Estimates for ideal, clean interfaces

At the ML-r2SCAN+rVV10 level, Na (110) on a Ta (111) substrate shows a work of separation of 1.4 J/m². At the ML-r2SCAN+rVV10 level, V3B2 (110) on a Tm (0001) substrate shows a work of separation of 4.1 J/m². At the ML-r2SCAN+rVV10 level, FeAl6 (111) on a NbIr (101) substrate shows a work of separation of 3.89 J/m². At the ML-r2SCAN+rVV10 level, P63/mcm Ti5Si3(0001) on Fm-3m LuS(100) shows a work of separation of 2.02 J/m². According to ML-r2SCAN+rVV10, Co2MnGa (110) on a V3B2 (100) substrate has a work of separation of 4.91 J/m². According to ML-r2SCAN+rVV10, SrMg (100) on a V3S (110) substrate has a work of separation of 1.91 J/m². At the ML-r2SCAN+rVV10 level, P6/mmm AlB2(10-11) on P63/mmc Hf(0001) shows a work of separation of 4.44 J/m². According to ML-r2SCAN+rVV10, hexagonal CuAlO2 (10-10) on a ScNiSb (110) substrate has a work of separation of 0.88 J/m².